Estimated by a model fitted to DFT

estimated r²SCAN+rVV10 run on bcc V(100)/orthorhombic CuTe(001) junction finished: work of separation = 2.24 J m-2
estimated r²SCAN+rVV10 run on Pm-3m NbRh3(111) on P4/mbm V3B2(100) finished: work of separation = 5.11 J m-2